Estimates, from a fitted model

Columns: ML-estimated volume per atom [Å³]; ML-estimated heat conductivity [W/mK]; ML-estimated Debye temperature [K]
EuLa2BrO4: 18.2 3.0 290
silver antimonide (Ag$_{15}$Sb$_4$): 18.7 32 180
Cu$_2$H$_2$Mg$_5$O$_{24}$Si$_8$: 10.8 4.6 620
BaCdFe$_{0.05}$Al$_{0.95}$F$_7$: 13.6 1.5 320
potassium aluminum nitride (K$_3$AlN$_2$): 19.3 2.4 320
H$_6$LiMn$_3$S$_{24}$Se$_8$: 22 1.3 190
Zn2WMoO7: 11.3 2.4 400
Ge$_3$S$_9$SnTl$_2$: 25 0.76 210